A fitted model's guesses for materials that may not exist:

praseodymium niobate (space group Cmc21) by ML-r2SCAN → sum of IR intensities 9134 km/mol
BiNdO3 (space group R3c) by ML-r2SCAN → sum of IR intensities 5000 km/mol
MnMo2Rb2SeTe5 (space group Ibam) by ML-r²SCAN+rVV10 and HSE06 → sum of IR intensities 1058 km/mol
La5Al3O12 (space group I212121) by ML-r2SCAN → sum of IR intensities 17297 km/mol
Zr2N2Se (space group P63/mmc) by ML-r2SCAN → sum of IR intensities 7989 km/mol
KBa2V2F11 (space group C2/m) by ML-r²SCAN+U and HSE06 → sum of IR intensities 4257 km/mol
BrGeP (space group P-31m) by ML-r2SCAN → sum of IR intensities 476 km/mol
Mg4P2Se15Zn2 (space group P21/c) by ML-r²SCAN+rVV10 and r²SCAN → sum of IR intensities 4288 km/mol